Estimated by a model fitted to DFT

Crystal  Functional  Work of separation [J/m²]
trigonal NiTe2(0001)/rhombohedral Bi(01-12) junction  ML-estimated r2SCAN+rVV10  0.5
Pnma LaFeO3(100) on F-43m AlP(110)  ML-estimated r2SCAN+rVV10  2
W(100) (Im-3m)/orthorhombic Cu2GeTe3(010) junction  ML-estimated r2SCAN+rVV10  2.8
orthorhombic Ru2Si(010)/hexagonal ScB2(10-11) junction  ML-estimated r2SCAN+rVV10  4.4